Estimates, from a fitted model

Columns: ML-estimated formation enthalpy [eV/atom]; ML-estimated average volume per atom [Å³/atom]
Cs₅ThF₉ | -3.47 24
ThRu | -0.51 22
O₃PuSr | -3.45 15.5
Pa₀.₆₂W₀.₃₈O₃ | -2.96 15.1
USO₅ | -2.40 14.9
UWO₆ (#14) | -2.67 15.8
Sr₃Tb₆USe₃O₁₂ | -3.44 17.0
ThGe₄ | -0.40 21
Th₃Ge₄ | -0.78 24
Pu₃Si (#140) | -0.50 22
americium disulfide | -1.87 21
PuIn | -0.52 26
UZnO₄ | -2.77 12.9
Cr₂UO₄F₂ | -3.05 11.8
ThTi₂S₆ | -1.68 21
Pa₃O₇F | -3.92 13.3